Machine-learning estimates, not calculations

Crystal & Functional & Work of separation [J/m2] \\
\hline
rhombohedral Ge4As2Te7(0001)/hexagonal cadmium selenide (10-10) stack & estimated r2SCAN+rVV10 & 0.37 \\
hexagonal Hf5Ge3(10-10)/cubic SrTl(110) stack & estimated r2SCAN+rVV10 & 2.2 \\
orthorhombic Pt2Ge3(100)/orthorhombic ditungsten carbide (111) stack & estimated r2SCAN+rVV10 & 3.89 \\
monoclinic tantalum diarsenide (20-1)/orthorhombic chrome carbide (101) stack & estimated r2SCAN+rVV10 & 3.04 \\